The following values are all machine-learning estimates of the named functional's results, rather than calculations or measurements. Some random noise has been added.

What does surrogate HSE06 give for the binding energy (cost of moving the two defects far apart, all species neutral) of one Fe atom in place of a host Ge atom in the first coordination shell of one Nb atom in place of a host Ge atom in SiGe, ordered as zinc blende (the real alloy is random)? 1.2 eV.
Surrogate HSE06 predicts the cumulative binding energy for the vacancy-centred Zn2B2V cluster in Ge (Fd-3m) (remark: all defects neutral) to be 1.86 eV.
Our surrogate HSE06 estimate of the binding energy for the 1NN complex of a substitutional Ni atom with Cr occupying one Ge site in Ge (remark: all defects neutral) is 0.7 eV.
Estimated binding energy (separated minus paired, all defects neutral) for the Ba-on-Si substitution and Be at a site normally held by Si side by side in silicon (surrogate HSE06): 2.1 eV.
Within the surrogate HSE06 approximation, the binding energy (neutral pair relative to its separate neutral parts, positive if bound) for a complex of La occupying one Si site and the Co interstitial at nearest-neighbour separation in SiGe, ordered as zinc blende (the real alloy is random) takes the value 2.1 eV.
Result for an interstitial Nb atom in the first coordination shell of the As-on-Si substitution in SiGe (remark: all defects neutral), surrogate HSE06 level, defect-pair binding energy: 0.3 eV.
